Calculated results with some random noise added

{"formula": "2H-AlN", "case": "Mg replacing an Al atom next to S on the N site", "xc": "approximate HSE06", "+1/0 level relative to the VBM [eV]": 0.47}
{"formula": "diamond cubic Si", "sg": "Fd-3m", "case": "B occupying one Si site and a single Cr interstitial on neighbouring sites", "xc": "approximate HSE06", "+1/0 thermodynamic level (from VBM) [eV]": 0.36}
{"formula": "HfSiO4", "sg": "I41/amd", "case": "Si_Hf-Ti_Hf complex", "xc": "approximate HSE06", "thermodynamic -1/-2 level above the valence band [eV]": 5.28}
{"formula": "h-BN", "sg": "P63/mmc", "case": "B_N substitutional defect with substitutional B on the N site as its nearest neighbour", "xc": "approximate HSE06", "position of the -1/-2 level above the VBM [eV]": 4.85}
{"formula": "zinc-blende CdTe", "case": "Ag on Cd's site next to a vacancy of Cd", "xc": "approximate HSE06", "remark": "Ag_Cd–v_Cd can rearrange into a lower defect", "transition level for -1/-2 relative to the VBM [eV]": 0.66}
{"formula": "monoclinic ZrO2", "case": "nearest-neighbor pair of substitutional aluminum on the zirconium sublattice and aluminum in place of one zirconium atom", "xc": "approximate HSE06", "0/-2 thermodynamic level (from VBM) [eV]": 1.88}
{"formula": "monoclinic HfO2", "case": "Sn in place of one Hf atom", "xc": "approximate HSE06", "transition level above valence band (+1/0) [eV]": 0.04}
{"formula": "α-Al2O3", "sg": "R-3c", "case": "nearest-neighbor pair of a vacant O site and F at an O site", "xc": "approximate HSE06", "remark": "F_O–v_O(-2) has rearranged away from the named sites", "position of the -1/-2 level above the VBM [eV]": 7.98}
{"formula": "beta-Ga2O3", "sg": "C2/m", "case": "one Mg atom in place of a host Ga atom with the Ga vacancy as its nearest neighbour", "xc": "approximate HSE06", "remark": "Mg_Ga–v_Ga(-3) may not be converged; Mg_Ga–v_Ga can rearrange into a lower defect", "E(-2/-3) − E_VBM [eV]": 1.27}
{"formula": "ZB GaAs", "case": "1NN complex of one As atom in place of a host Ga atom with substitutional As on the Ga site", "xc": "approximate HSE06", "remark": "the host may rearrange around As_Ga–As_Ga(0)", "energy of the +2/0 transition above the valence band top [eV]": 0.86}
{"formula": "rhombohedral LaAlO3", "case": "vacancy left by a missing La atom directly beside N on the O sublattice", "xc": "approximate HSE06", "+3/+2 level relative to the VBM [eV]": 0.17}
{"formula": "4H-SiC", "case": "O-on-C substitution next to Ti occupying one Si site", "xc": "approximate HSE06", "E(+2/+1) − E_VBM [eV]": 2.12}
{"formula": "zinc-blende ZnTe", "case": "Al replacing a Zn atom", "xc": "approximate HSE06", "remark": "at or just beyond a band edge in HSE06", "E(+1/-1) − E_VBM [eV]": 2.8}
{"formula": "low quartz (SiO2)", "case": "single O interstitial next to P on the Si sublattice", "xc": "approximate HSE06", "remark": "the host may rearrange around P_Si–O_i(-3); P_Si–O_i(-3) may not be converged; at or just beyond a band edge in HSE06", "location of ε(-1/-3) above the valence band edge [eV]": 7.44}
{"formula": "diamond (C)", "case": "O replacing a C atom", "xc": "approximate HSE06", "energy of the +2/+1 transition above the valence band top [eV]": 0.13}